# Approximate values from a learned model for possibly hypothetical materials

ML-rev-vdW-DF2 run on Nb7Se3S9 [No. 162] finished: estimated band gap = 0.0 eV
ML-DFT (r2SCAN) run on CdSrO2 [No. 36] finished: electron effective mass m* = 0.3 m_0
ML-DFT (r2SCAN) run on DyTa3S6 [No. 182], temperature: 300 finished: direction-averaged phonon thermal conductivity of the isotopically pure crystal at 300 K from the Boltzmann transport equation with r2SCAN = 14 W m⁻¹ K⁻¹
ML-DFT (r2SCAN) run on amorphous SiO2–HfO2 dielectric stack incorporating a layer of V–Tm–O with cation fractions of 50% V and 50% Tm (remark: a learned potential made the glass; this method failed a lab check; the HfO2 is largely crystalline) finished: V_th shift = -0.13 V
ML-HSE06+SOC run on In0.3125Ga0.6875As0.8125Sb0.1875/CdS0.625Se0.375 on InP(001) (remark: this method failed a lab check) finished: ΔE_c (second layer relative to the first layer) = -0.1 eV
ML-r2SCAN on a learned potential's paths run on Pa2BeB10 [No. 123], diffusion of interstitial B, path: the easiest finished: migration barrier = 0.6 eV
ML-r2SCAN+rVV10 run on amorphous 55HfO2·23TiO2·22SiO2 (remark: a learned potential made the glass) finished: density = 6.6 g/cm^3
ML-DFT (r2SCAN) run on Zn3ZrTa4O15 [No. 100] finished: valence-band hole effective mass = 2.2 m_0
ML-HSE06 on a learned potential's paths run on BaCdF4 [Cmc21], F migration by the interstitial mechanism, charge: -1, path: the easiest finished: migration barrier = 0.3 eV
ML-r2SCAN+rVV10 with HSE06 band edges run on InGa2As3 [Cc], N on As's site (remark: further charges may be stable) finished: acceptor ionization energy (0/1−) = 1.3 eV
ML-DFT (r2SCAN) run on amorphous SiO2–HfO2 dielectric stack incorporating a layer of Sc–Zr–O with cation fractions of 50% Sc and 50% Zr (remark: a learned potential made the glass; this method failed a lab check; the HfO2 is largely crystalline) finished: V_th shift = -0.09 V
ML-r2SCAN+U+rVV10 run on MnTl5O10F3 [No. 2] finished: K_0 = 89 GPa
ML-DFT (r2SCAN) run on Zr3Au on F-terminated diamond(110) finished: interface energy = -3.9 J/m^2
ML-r2SCAN+rVV10 with HSE06 band edges run on rhombohedral Fe2O3(10-11)/cubic Rb2PtCl6(100) finished: ΔE_v (film relative to the substrate) = 0.1 eV
ML-r2SCAN+rVV10 run on Cs4GeO4 [No. 14], (001) face finished: surface formation energy = 0.3 J/m^2
an ML model of a dielectric-dependent hybrid+SOC run on β-Al0.75Ga1.25O3/β-AlGaO3 on β-Ga2O3(010) (remark: this method failed a lab check) finished: ΔE_v (first layer relative to the second layer) = 0.0 eV
ML-DFT (r2SCAN) run on MnZn2 [No. 67], (001) face finished: work function Φ = 4.3 eV
ML-r2SCAN+rVV10 run on RbLa2ZrAgS6 [No. 35] finished: electron effective mass m* = 1.1 m_0
ML-DFT (r2SCAN) run on UAlN [No. 63], neutral missing N atom (VN), N-rich conditions finished: formation energy = 3.7 eV
ML-r2SCAN+rVV10 with HSE06 band edges run on MgPbZn2Se4 [No. 121], Fe dopant on a Zn site (FeZn), under the most favorable growth conditions for the defect (remark: further charges may be stable) finished: midgap formation energy = 0.1 eV
ML-r2SCAN+rVV10 run on CuGa3Te5 [No. 24], (011) face finished: valence band maximum below the vacuum level = 5.1 eV
ML-r2SCAN with HSE06 band edges run on film of PtSn2 on Si(001), with Ga segregated at the interface (remark: this method failed a lab check) finished: barrier height Φ_Bn = 0.7 eV
ML-DFT (r2SCAN) run on Sc2Ir6B [No. 225], (111) face finished: surface formation energy = 2.6 J/m^2
ML-DFT (r2SCAN) run on SrCaCdS3 [No. 63] finished: static ε_r = 14
ML-hybrid DFT (HSE06) run on LaY3S6 [No. 11] finished: high-frequency dielectric constant = 5.9
ML-r2SCAN+rVV10 run on amorphous 29.9In2O3·42.9ZnO·27.3MgO (remark: a learned potential made the glass) finished: density = 5.9 g/cm^3
ML-DFT (r2SCAN) run on film of TaRh3 on ZnSe(110) finished: interface energy = 1.3 J/m^2
ML-r2SCAN+rVV10 run on orthorhombic GeS(100) grown on cubic CdF2(110), coincidence cell 3 (remark: this method failed a lab check) finished: work of separation = 0.5 J/m^2
ML-hybrid DFT (HSE06) run on PbZrTiSnO6 [No. 160] finished: high-frequency dielectric constant = 5.7
ML-DFT (r2SCAN) run on amorphous 37.1La2O3·24.2Nb2O5·38.7HfO2 (remark: a learned potential made the glass) finished: total dielectric constant (electronic + ionic) = 22
ML-DFT (r2SCAN) run on InGaSn4 [No. 139] finished: shear elastic modulus = 9 GPa
ML-hybrid DFT (HSE06) run on C14H19NO3 [No. 4], (012) face, from the bulk band edges finished: valence band maximum below the vacuum level = 6.1 eV